# Surrogate-model predictions for possibly hypothetical materials

At the ML-HSE level, V₁₂H₁₉Mo₅O₂ (P1̄) shows a predicted energy gap of 0.0 eV.
According to ML-r2SCAN+rVV10, non-crystalline GaGeSe (atomic ratio Ga:Ge:Se = 40:31:29) (remark: a learned potential made the glass) has a Young's modulus of 69 GPa.
At the ML-r²SCAN level, Ba₂Ca₃GaFePt₄ (Fmmm) shows a predicted energy gap of 0.0 eV.
According to an ML model of a dielectric-dependent hybrid + SOC, KTaO3/NaSbO3 on CaTiO3(001) (remark: this method failed a lab check) has a VBM of the first layer relative to the second layer of 0.8 eV.